Machine-learning estimates for possibly hypothetical materials:

When Fm-3m Pt(111) on I-42d CuGaTe2(110) is calculated with ML-r2SCAN+rVV10 with HSE06 band edges (remark: this method failed a lab check), the electron injection barrier is 0.60 eV.